Estimates for ideal, clean interfaces

surrogate r2SCAN+rVV10 predicts that B-ended MgB2(10−14) (aluminium diboride type) covered by Pt(001) (remark: this method has passed no lab check, and failed one on pairs that react) has a work of separation of 4.3 J/m². surrogate r2SCAN+rVV10 predicts that Ni(001) on Ta3N5(011) (pseudobrookite structure) (remark: this method failed its lab check) has a work of separation of 2.39 J/m². surrogate r2SCAN+rVV10 predicts that I-42d SiO2(110)/P21/c LaVO4(001) has a work of separation of 2.04 J/m². surrogate r2SCAN+rVV10 predicts that Pm-3m Cu3Au(110)/Fddd Sc2Se3(001) (remark: this method failed a lab check: work of separation) has a work of separation of 1.36 J/m². surrogate r2SCAN+rVV10 predicts that Fm-3m Pt(100)/R3m MoS2(0001) (remark: this method failed a lab check: work of separation) has a work of separation of 1.72 J/m². surrogate r2SCAN+rVV10 predicts that P6/mmm ZrB2(0001) on Pm-3m Cu3Au(110) has a work of separation of 3.73 J/m². surrogate r2SCAN+rVV10 gives R-3m Bi(01-12)/Pnma CaZrO3(100) (remark: this method failed a lab check: work of separation) a work of separation of 0.46 J/m². surrogate r2SCAN+rVV10 predicts that Fm-3m NdSb(100)/I4/mcm Ni2B(101) has a work of separation of 2.49 J/m². surrogate r2SCAN+rVV10 predicts that Cmcm Nb2B3(010) on Cmcm SnSe(111) (remark: this method failed a lab check: work of separation) has a work of separation of 2.68 J/m². surrogate r2SCAN+rVV10 predicts that Ta2O5(100) (B-type pentoxide type) covered by Bi(0001) (remark: this method failed a lab check: a work of adhesion's change between two substrates) has a work of separation of 0.33 J/m². surrogate r2SCAN+rVV10 gives Pm-3m ScAl3(111)/P21/c MoO2(100) a work of separation of 2.18 J/m². surrogate r2SCAN+rVV10 gives Fm-3m Au(111) on I4/mmm WSi2(001) a work of separation of 2.52 J/m². surrogate r2SCAN+rVV10 gives Ti-ended Ti2SnC(0001) (211 MAX type) covered by Tl(0001) (remark: this method has passed no lab check, and failed one on pairs that react) a work of separation of 2.32 J/m². surrogate r2SCAN+rVV10 predicts that Im-3m Cr(111)/P63/mmc NbSe2(0001) has a work of separation of 2.46 J/m². surrogate r2SCAN+rVV10 gives P63/mmc Ti2AlN(0001)/Pna21 MgSiN2(120) (remark: this method failed a lab check: work of separation) a work of separation of 3.56 J/m². surrogate r2SCAN+rVV10 predicts that Sb(0001) on TeO2(101) (paratellurite structure) (remark: this method failed a lab check: a work of adhesion's change between two substrates) has a work of separation of 0.24 J/m². surrogate r2SCAN+rVV10 predicts that Fm-3m YP(100) on I-42m Cu2HgSiTe4(001) (remark: this method failed a lab check: work of separation) has a work of separation of 0.71 J/m². surrogate r2SCAN+rVV10 gives P4/nmm InBi(001) on Fm-3m NdSe(100) a work of separation of 0.74 J/m². surrogate r2SCAN+rVV10 gives I4/mmm VNi3(001) on I41/amd TiO2(112) (remark: this method failed a lab check: work of separation) a work of separation of 1.86 J/m². surrogate r2SCAN+rVV10 predicts that Pnma LaScO3(100)/P-4m2 AlInP2(100) [zincblende (110)] has a work of separation of 1.97 J/m². surrogate r2SCAN+rVV10 predicts that I-43d Y2C3(100)/P63/mmc PtSn(10-10) has a work of separation of 1.82 J/m². surrogate r2SCAN+rVV10 predicts that Pm-3m YPd3(100)/Pm-3m CoGa(110) has a work of separation of 3.22 J/m². surrogate r2SCAN+rVV10 predicts that P6/mmm SrAg5(0001)/P-6m2 TaN(10-10) has a work of separation of 1.76 J/m². surrogate r2SCAN+rVV10 gives Pmmn Cu3Al(100)/R-3m PtCoO2(01-12) a work of separation of 2.44 J/m².